Surrogate-model predictions

A single Li atom replacing Al next to substitutional Li on the Al site in sapphire (Al2O3) was studied in ML-HSE06, where its defect-pair binding energy for Li_Al(-2) + Li_Al(-1) → Li_Al–Li_Al(-3) equals -0.28 eV.

Within ML-HSE06, interstitial N next to interstitial O in α-quartz SiO2 is found to have a pair binding energy at total charge -3 of -1.15 eV.